Note: every value here is a machine-learned estimate of the named method's result; none was calculated or measured. Some random noise has been added.

The estimated r2SCAN result for the segregation energy per dopant atom of Ru at an interstitial site at the interface of Ge(001) with an overlayer of PdGe (remark: an idealized interface) is -2.3 eV.
The estimated r2SCAN result for the segregation energy per dopant atom of an interstitial Li atom sitting between the Hf5Ge3 film and the Ge(111) surface (remark: an idealized interface) is -0.5 eV.
Note that the estimated r2SCAN interfacial segregation energy for Ru at an interstitial site at the interface of Si(110) with an overlayer of VN (remark: an idealized interface) is about -0.3 eV.
We consider the Co interstitial sitting between the Hf5Si3 film and the SiGe(110) surface (remark: an idealized interface), for which the estimated r2SCAN segregation energy per dopant atom is -1.9 eV.
Question: For interstitial W at the Si(111) face beneath a layer of YS (remark: an idealized interface), what is the segregation energy in estimated r2SCAN? Answer: -0.96 eV.
Q: What is the estimated r2SCAN best-site segregation energy for Be on the Si sublattice at the buried interface of Cu-covered Si(111) (remark: an idealized interface)? A: -1.76 eV.
The estimated r2SCAN value of the interfacial segregation energy (energy at the preferred interface site, taking the semiconductor interior as zero) for a single W interstitial located at the Ge(001)/MgGa2 boundary (remark: an idealized interface) is -3.22 eV.
The estimated r2SCAN result for the segregation energy (energy change on moving the dopant from inside the semiconductor to its most stable interface site) of substitutional Se sitting between the Nb3Ge film and the Si(111) surface (remark: an idealized interface) is -2.3 eV.
Within estimated r2SCAN, the bulk-to-interface transfer energy (dopant energy at the best interface site minus that in the semiconductor) for the Ti2Pd/Ge(111) interface with a substitutional As atom (remark: an idealized interface) comes to -1.5 eV.
Method: estimated r2SCAN; property: segregation energy (best interface site versus semiconductor bulk, negative values favour pile-up); structure: the Au/Ge(001) interface with interstitial Zn (remark: an idealized interface); value: -2.72 eV.
For a single Se atom replacing Si located at the SiGe(110)/Ca5Ge3 (relaxed from COD 1525750) boundary (remark: an idealized interface), the best-site segregation energy expected from estimated r2SCAN is -1.9 eV.
The value we adopt for the estimated r2SCAN best-site segregation energy (interface minus semiconductor interior) of Sb at a site normally held by Si at the interface that Si(111) forms with Mo8P5 (remark: an idealized interface) is about -1.5 eV.
With exchange and correlation described by estimated r2SCAN, the bulk-to-interface transfer energy (dopant energy at the best interface site minus that in the semiconductor) for Ga on a host lattice site in the interfacial region of NiSb/Si(001) (remark: an idealized interface) is -1.29 eV.
Estimated r2SCAN | Ag at an interstitial site at the junction of Cr3Si and Si(001) (remark: an idealized interface) | segregation energy (dopant energy at the best interface site minus that inside the semiconductor) | -1.6 eV
With the estimated r2SCAN functional, the bulk-to-interface transfer energy (dopant energy at the best interface site minus that in the semiconductor) for Ge on a host lattice site at the interface of ErSi on Si(110) (remark: an idealized interface) works out to about 0.0 eV.
